Machine-learning estimates, not calculations

[estimated r²SCAN+rVV10] full-Heusler Co2MnSn (110)/hexagonal Zr5Al3C (10-11) stack: separation work = 3.31 J m⁻²